Surrogate-model predictions for materials that may not exist (not first-principles results).

Compound	Functional	Remark	n-SBH [eV]
TiGa3 in contact with ZnO(0001)	ML-r2SCAN with HSE06 band edges	this method failed a lab check	-0.82
HfW2 on SiGe(110)	ML-r2SCAN with HSE06 band edges	this method failed a lab check	0.53
TaIr in contact with diamond(110)	ML-r2SCAN with HSE06 band edges	this method failed a lab check	4.33
PdTe on ZnO(10-10)	ML-r2SCAN with HSE06 band edges	this method failed a lab check	0.54
V3Rh in contact with 3C-SiC(110)	ML-r2SCAN with HSE06 band edges	this method failed a lab check	0.42
CoAl in contact with GaN(000-1)	ML-r2SCAN with HSE06 band edges	this method failed a lab check	0.20
ZrTe3 on GaN(000-1)	ML-r2SCAN with HSE06 band edges	this method failed a lab check	1.28
Os in contact with β-Ga2O3(001)	ML-r2SCAN with HSE06 band edges	this method failed a lab check	1.08
CrGe in contact with 3C-SiC(001)	ML-r2SCAN with HSE06 band edges	this method failed a lab check	0.39
LuSi in contact with GaAs(110)	ML-r2SCAN with HSE06 band edges	this method failed a lab check	0.50
Yb in contact with β-Ga2O3(001)	ML-r2SCAN with HSE06 band edges	this method failed a lab check	-0.13
CoIn2 in contact with ZnO(0001)	ML-r2SCAN with HSE06 band edges	this method failed a lab check	-0.28
FeSn on SiGe(001)	ML-r2SCAN with HSE06 band edges	this method failed a lab check	0.66
VSb2 in contact with AlP(001)	ML-r2SCAN with HSE06 band edges	this method failed a lab check	0.78
MgIn in contact with diamond(110)	ML-r2SCAN with HSE06 band edges	this method failed a lab check	4.25
NbB in contact with ZnO(10-10)	ML-r2SCAN with HSE06 band edges	this method failed a lab check	0.00
VCoSi on InAlP2(001)	ML-r2SCAN with HSE06 band edges	this method failed a lab check	1.12
PdBi2 in contact with Si(110), with segregated C	ML-r2SCAN with HSE06 band edges	this method failed a lab check	0.62
ErZn12 in contact with In2AsP(001)	ML-r2SCAN with HSE06 band edges	this method failed a lab check; 4f levels left out	-0.14
Zr3Cu4Si2 in contact with N-terminated diamond(111)	ML-r2SCAN with HSE06 band edges	this method failed a lab check	1.25
CuTe in contact with GaN(000-1)	ML-r2SCAN with HSE06 band edges	this method failed a lab check	1.98
NiAs on Ge(110)	ML-r2SCAN with HSE06 band edges	this method failed a lab check	0.55
PdH in contact with BP(001)	ML-r2SCAN with HSE06 band edges	this method failed a lab check	1.19
PdZn on SiGe(110)	ML-r2SCAN with HSE06 band edges	this method failed a lab check	0.71